compound & space group & system & method & remark & result \\
\hline
ZrSe$_2$(0001) with a hexagonal CdS(11-20) overlayer & - & - & ML-r2SCAN+rVV10 & this method failed a lab check & work of separation per unit area 0.3 J m⁻² \\
WSi$_3$/HfSiO$_4$, with 2 O/nm² at the interface & - & - & ML-r²SCAN & a learned potential made the glass; this method failed a lab check & effective work function of the metal on the dielectric 4.6 eV \\
Mg-Ni-Sn-Rh compound Mg$_{24}$Ni$_8$Sn$_2$Rh$_3$ & F-43m & - & ML-r²SCAN & - & E$_{form}$ -0.2 eV per atom \\
SrCaSn & Pnma & Mn on Sr's site & ML-r2SCAN with HSE06 band edges & further charges may be stable & acceptor ionization energy (0/−1) 0.5 eV \\